# Surrogate-model predictions for real and hypothetical materials (not simulated directly)

[ML-r2SCAN meta-GGA] GeRu7O16 in Immm, No. 71 (remark: without LO-TO splitting): top zone-centre optical mode = 735 cm⁻¹
[ML-r2SCAN meta-GGA] Li2Mg2URuS6 in P-1, No. 2 (remark: without LO-TO splitting): top zone-centre optical mode = 384 cm⁻¹
[ML-r2SCAN meta-GGA] Sn2NbVB4O6N4 in P312 (remark: without LO-TO splitting): top zone-centre optical mode = 1343 cm⁻¹
[ML-r2SCAN meta-GGA] CaCdS2 in Pmc21 (remark: without LO-TO splitting): top zone-centre optical mode = 321 cm⁻¹
[ML-r2SCAN meta-GGA] Sr2YMnO5 in Cmcm, No. 63 (remark: without LO-TO splitting): top zone-centre optical mode = 688 cm⁻¹
[ML-r2SCAN meta-GGA] ScAg2Au in I-4m2, No. 119 (remark: without LO-TO splitting): top zone-centre optical mode = 203 cm⁻¹
[ML-r2SCAN meta-GGA] Li2NpPaZn2O8 in P4_322, No. 95 (remark: without LO-TO splitting): top zone-centre optical mode = 718 cm⁻¹
[ML-HSE06 hybrid DFT] BaV2O6 in Pnma (remark: without LO-TO splitting): top zone-centre optical mode = 1019 cm⁻¹